Machine-learning estimates for possibly hypothetical materials:

[ML-r²SCAN+rVV10] interface between Pt(111) and B-terminated aluminium diboride-type NbB2(0001) (remark: this method failed a lab check): work of separation W_sep = 3.93 J m-2
[ML-r²SCAN+rVV10] ML PdSe2/Pd(111): unrelaxed work of separation W_sep = 1.81 J m-2
[ML-r²SCAN+rVV10] monolayer SnS2 on Mg(10-10): unrelaxed work of separation W_sep = 7.20 J m-2
[ML-DFT (r2SCAN)] Rh3Te8 (R-3), (0001) surface: vacuum work function = 4.87 eV
[ML-DFT (r2SCAN)] TiMgGdSbO7 (Imma, #74): E_form = -2.88 eV per atom
[ML-r²SCAN+rVV10] orthorhombic Ti3B4(001) on top of cubic MgS(100), fit 2 (remark: this method failed a lab check): work of separation W_sep = 1.13 J m-2
[ML-DFT (r2SCAN)] amorphous W26Ge13Se32Te29 (remark: a learned potential made the glass): total dielectric constant (electronic + ionic) = 15.9
[ML-r²SCAN+U] Cu6V11Sc2O36 (C2, #5): E_form = -2.16 eV per atom
[ML-r²SCAN+rVV10] Na3UCa2Te6 (C2/m): average electron effective mass = 5.1 m₀
[ML-DFT (r2SCAN)] VNbP2S6 (P4, #75), (132) slab: ionization potential = 5.37 eV
[ML-DFT (r2SCAN)] WSc2O6 (P321, #150): average electron effective mass = 2.44 m₀
[ML-r²SCAN with HSE06 band edges] AlTaO4 (I41md), Ru on Ta's site (remark: further charges may be stable): ε(0/-) − Ev = 1.91 eV